These calculated values have been blurred a little, so none is exact.

The value we adopt for the approximate HSE06 binding energy of the complex (neutral defects, positive if bound) of a Re_W-Cl_S pair in 2H-WS2 (P63/mmc) (remark: the donor level of Re_W is probably too deep) is 1.0 eV.
For the metastable ε(0/-) − Ev of a N_O-Al_Ti pair in anatase TiO2 (remark: the host may rearrange around Al_Ti–N_O(0)), approximate r²SCAN yields 1.7 eV.
For a system consisting of vacancy-assisted diffusion of substitutional Mo on Ag sites in Ag, the approximate r²SCAN solute–vacancy pair binding energy (negative = repulsive) is about 0.02 eV.
System: O_i in bixbyite In2O3; functional: approximate PBE0; metastable ε(-/2-) − Ev: about 2.79 eV.
